Surrogate-model predictions

compound; symmetry; system; theory; result
zircon-type ZrSiO4; -; Mg_Zr–Li_i pair; ML-DFT-HSE06; pairing energy (isolated defects minus complex) for Mg_Zr′′ + Li_i^• ⇌ (Mg_Zr-Li_i)′ 1.37 eV
wurtzite GaN; -; Si_N–Vac_Ga pair; surrogate DFT-HSE06; pairing energy (isolated defects minus complex) for Si_N′ + Vac_Ga′ ⇌ (Si_N-Vac_Ga)′′ 2.67 eV
bixbyite Y2O3; -; Cd_Y–La_Y pair; ML-DFT-HSE06; pairing energy (isolated defects minus complex) for neutral defects 0.23 eV
zinc-blende InP; F-43m; Cd_In–Ni_i pair; ML-DFT-HSE06; pairing energy (isolated defects minus complex) for Fermi level at the conduction band minimum 0.19 eV
diamond cubic Si; Fd-3m; Ge on Si's site next to P on Si's site; ML-estimated DFT-HSE06; pairing energy (isolated defects minus complex) for neutral defects -0.01 eV
4H-SiC; P63mc; Ca_Si–O_i pair; surrogate DFT-HSE06; pairing energy (isolated defects minus complex) for Fermi level at the conduction band minimum -0.61 eV
rutile (TiO2); -; La_Ti–Y_Ti pair; estimated DFT-HSE06; pairing energy (isolated defects minus complex) for neutral defects 0.31 eV
cubic BAs; F-43m; S on As's site next to a vacancy of As; surrogate DFT-HSE06; pairing energy (isolated defects minus complex) for Fermi level at the valence band maximum -0.27 eV
monoclinic HfO2; -; Re_Hf–W_Hf pair; surrogate DFT-HSE06; pairing energy (isolated defects minus complex) for Re_Hf^•• + W_Hf^•• ⇌ (Re_Hf-W_Hf)^•••• -0.66 eV
α-SnO; -; Be_Sn–Mg_Sn pair; ML-predicted DFT-HSE06; pairing energy (isolated defects minus complex) for Fermi level in the middle of the gap 0.28 eV
2H-WSe2; -; Zr_W–Vac_W pair; estimated DFT-HSE06; pairing energy (isolated defects minus complex) for Fermi level at the conduction band minimum -0.46 eV
zinc-blende GaAs; F-43m; Al on Ga's site next to interstitial Li; ML-predicted DFT-HSE06; pairing energy (isolated defects minus complex) for Al_Ga^× + Li_i^• ⇌ (Al_Ga-Li_i)^• -0.06 eV
zinc-blende GaSb; F-43m; As_Ga–La_Ga pair; ML-DFT-HSE06; pairing energy (isolated defects minus complex) for As_Ga^• + La_Ga^× ⇌ (As_Ga-La_Ga)^• 0.15 eV
ZnTe; F-43m; K on Zn's site next to interstitial Na; surrogate DFT-HSE06; pairing energy (isolated defects minus complex) for Fermi level in the middle of the gap 0.54 eV
monoclinic InGaZnO4; P2/m; Mg_Ga–Si_Zn pair, ordered mixed crystal; ML-predicted DFT-HSE06; pairing energy (isolated defects minus complex) for Fermi level at the conduction band minimum 0.79 eV
antiferrodistortive SrTiO3; -; P_O–Vac_O pair; ML-estimated DFT-HSE06; pairing energy (isolated defects minus complex) for P_O′ + Vac_O^•• ⇌ (P_O-Vac_O)^• 0.27 eV
α-quartz SiO2; P3221; Ag on Si's site next to interstitial Cu; estimated DFT-HSE06; pairing energy (isolated defects minus complex) for Ag_Si^× + Cu_i^• ⇌ (Ag_Si-Cu_i)^• 3.1 eV
C; Fd-3m; interstitial Be next to interstitial Mn; ML-estimated DFT-HSE06; pairing energy (isolated defects minus complex) for Be_i^× + Mn_i′ ⇌ (Be_i-Mn_i)′ 1.81 eV
bixbyite In2O3; Ia-3; C on In's site next to Sn on In's site; ML-estimated DFT-HSE06; pairing energy (isolated defects minus complex) for C_In^• + Sn_In^• ⇌ (C_In-Sn_In)^•• 0.02 eV
monoclinic ZrO2; P21/c; Ni on Zr's site next to interstitial F; ML-DFT-HSE06; pairing energy (isolated defects minus complex) for neutral defects 0.99 eV
theta-Al2O3; C2/m; interstitial Co next to interstitial Ni; surrogate DFT-HSE06; pairing energy (isolated defects minus complex) for Co_i^•• + Ni_i^•• ⇌ (Co_i-Ni_i)^•••• -1.69 eV
zinc-blende AlAs; F-43m; Sr on Al's site next to interstitial H; ML-DFT-HSE06; pairing energy (isolated defects minus complex) for Sr_Al′ + H_i′ ⇌ (Sr_Al-H_i)′′ -0.23 eV
hexagonal BN; -; Ga_B–Be_i pair; ML-predicted DFT-HSE06; pairing energy (isolated defects minus complex) for Ga_B^× + Be_i^× ⇌ (Ga_B-Be_i)^× 2 eV
quartz-type GeO2; -; Ga_Ge–Ti_Ge pair; ML-estimated DFT-HSE06; pairing energy (isolated defects minus complex) for Ga_Ge^× + Ti_Ge^× ⇌ (Ga_Ge-Ti_Ge)^× 0.31 eV
rhombohedral LaAlO3; R-3c; Mn on Al's site next to N on O's site; ML-estimated DFT-HSE06; pairing energy (isolated defects minus complex) for Mn_Al^• + N_O^× ⇌ (Mn_Al-N_O)^• 0.74 eV
monoclinic ordered Hf0.5Zr0.5O2; Pc; Ti_Zr–W_Hf pair, ordered mixed crystal; estimated DFT-HSE06; pairing energy (isolated defects minus complex) for Fermi level at the conduction band minimum -0.79 eV
cubic GaP; -; Ti_Ga–Mn_i pair; estimated DFT-HSE06; pairing energy (isolated defects minus complex) for neutral defects 0.67 eV
molybdenite (MoS2); P63/mmc; F_i–H_i pair; ML-DFT-HSE06; pairing energy (isolated defects minus complex) for F_i′ + H_i^• ⇌ (F_i-H_i)^× 0.95 eV
diamond-cubic Ge; Fd-3m; N_Ge–Te_Ge pair; ML-estimated DFT-HSE06; pairing energy (isolated defects minus complex) for neutral defects 2.14 eV
hafnon (HfSiO4); -; P_Si–W_Si pair; estimated DFT-HSE06; pairing energy (isolated defects minus complex) for P_Si^• + W_Si^• ⇌ (P_Si-W_Si)^•• -0.3 eV
wurtzite AlN; P63mc; C on N's site next to La on Al's site; ML-predicted DFT-HSE06; pairing energy (isolated defects minus complex) for C_N^• + La_Al^•• ⇌ (C_N-La_Al)^••• 1.84 eV
sphalerite (ZnS); -; F_S–W_Zn pair; surrogate DFT-HSE06; pairing energy (isolated defects minus complex) for Fermi level at the conduction band minimum 0.94 eV